Estimated by a model fitted to DFT

4H-SiC, nearest-neighbour configuration of K at an interstitial site and Cr at an interstitial site | estimated HSE06 | binding energy (positive if they attract) (Cr_i(-1) + K_i(+1) → Cr_i–K_i(0)) 0.98 eV
diamond cubic Si, interstitial Co atom in the first coordination shell of one P atom in place of a host Si atom | surrogate HSE06 | defect-pair binding energy for P_Si(+1) + Co_i(0) → P_Si–Co_i(+1) -0.05 eV
zinc-blende GaSb in F-43m, nearest-neighbor pair of a W atom occupying a Ga site and a Fe atom occupying a Ga site | surrogate HSE06 | binding energy of the neutral pair 0.78 eV
zinc-blende SiGe in F-43m, nearest-neighbor pair of P replacing a Ge atom and an I atom occupying a Ge site, an ordered alloy | ML-predicted HSE06 | binding energy of the neutral pair 0.63 eV
monoclinic HfO2 in P21/c, La on Hf's site next to Li on Hf's site | ML-predicted HSE06 | equilibrium binding energy at the conduction band's bottom -0.22 eV
monoclinic ZrO2, empty Zr lattice site immediately neighbouring substitutional C on the Zr site | ML-predicted HSE06 | energy lowering upon pairing, C_Zr(0) + v_Zr(0) → C_Zr–v_Zr(0) 1.09 eV
Hf0.5Zr0.5O2 in hafnia's polar orthorhombic form, with Hf and Zr in alternate (001) planes, Sc on Hf's site next to W on Hf's site | ML-HSE06 | binding energy (positive if they attract) (Sc_Hf(-1) + W_Hf(-1) → Sc_Hf–W_Hf(-2)) -0.11 eV
C in Fd-3m, As_C-F_C pair | ML-predicted HSE06 | binding energy (positive if they attract) (As_C(0) + F_C(-2) → As_C–F_C(-2)) 5.88 eV